Neural-network predictions (not first-principles results):

We ran ML-r2SCAN with HSE06 band edges on a Cl interstitial defect (Cl<sub>i</sub>) in Cs<sub>2</sub>LiAl<sub>3</sub>F<sub>12</sub> in #166 (in the growth that favours it most) (remark: further charges may be stable) and found that its defect formation energy with E<sub>F</sub> halfway between the VBM and CBM is 3.30 eV.
When a H interstitial defect (H<sub>i</sub>) in BaMgAsF in #129 (in the growth that favours it most) is calculated with ML-r2SCAN with HSE06 band edges (remark: further charges may be stable), the defect formation energy with E<sub>F</sub> halfway between the VBM and CBM is 1.61 eV.
When Zn on La's site in LaMg3Sb3 in R-3 is calculated with an ML model of the study of a defect (r2SCAN+rVV10, against HSE06's band edges) (remark: further charges may be stable), the defect formation enthalpy at mid-gap E<sub>F</sub> under the growth conditions most favourable to the defect is 1.22 eV.
We ran an ML model of the study of a defect (r2SCAN+rVV10, against HSE06's band edges) on F at the O position (F<sub>O</sub>) in antimony trioxide in #227 (remark: further charges may be stable) and found that its defect formation enthalpy at mid-gap E<sub>F</sub> under the growth conditions most favourable to the defect is 0.23 eV.
When Y at the Al position (Y<sub>Al</sub>) in chalcopyrite silver aluminum telluride (in the growth that favours it most) is calculated with ML-r2SCAN with HSE06 band edges (remark: further charges may be stable), the defect formation energy with E<sub>F</sub> halfway between the VBM and CBM is 1.25 eV.
We ran ML-r2SCAN with HSE06 band edges on Ta on Eu's site in NaEuAs2O7 in C2 (in the growth that favours it most) (remark: further charges may be stable) and found that its defect formation energy with E<sub>F</sub> halfway between the VBM and CBM is 1.61 eV.
When S at the Te position (S<sub>Te</sub>) in BaPdTe in #109 (in the growth that favours it most) is calculated with ML-r2SCAN+rVV10 with HSE06 band edges (remark: further charges may be stable), the defect formation energy with E<sub>F</sub> halfway between the VBM and CBM is 0.77 eV.
We ran ML-r2SCAN with HSE06 band edges on Zr on In's site in CuInSeS in Cc (in the growth that favours it most) (remark: further charges may be stable) and found that its defect formation energy with E<sub>F</sub> halfway between the VBM and CBM is 1.07 eV.
We ran ML-r2SCAN with HSE06 band edges on W at the Nb position (W<sub>Nb</sub>) in potassium triniobate in #63 (in the growth that favours it most) (remark: further charges may be stable) and found that its defect formation energy with E<sub>F</sub> halfway between the VBM and CBM is -1.51 eV.
We ran ML-r2SCAN with HSE06 band edges on Cl on O's site in BaTe3O8 in P42/m (in the growth that favours it most) (remark: further charges may be stable) and found that its defect formation energy with E<sub>F</sub> halfway between the VBM and CBM is 1.97 eV.
When an O interstitial defect (O<sub>i</sub>) in In<sub>7</sub>GaP<sub>8</sub> in #216 is calculated with an ML model of the study of a defect (r2SCAN+rVV10, against HSE06's band edges) (remark: further charges may be stable), the defect formation enthalpy at mid-gap E<sub>F</sub> under the growth conditions most favourable to the defect is 1.68 eV.
We ran ML-r2SCAN with HSE06 band edges on Ti vacancy in CaTiO3 in R-3 (in the growth that favours it most) (remark: further charges may be stable) and found that its defect formation energy with E<sub>F</sub> halfway between the VBM and CBM is 4.12 eV.